Surrogate-model predictions

crystal & theory & remark & interfacial work of separation [J m-2] \\
\hline
fcc Ag (111) deposited on tetragonal Cu₂ZnSnSe₄ (100) & ML-predicted r²SCAN+rVV10 & this method failed a lab check: work of separation & 1.09 \\
P6222 TaGe2(0001) on P4/mmm BaNb4O6(001) & ML-predicted r²SCAN+rVV10 & - & 1.62 \\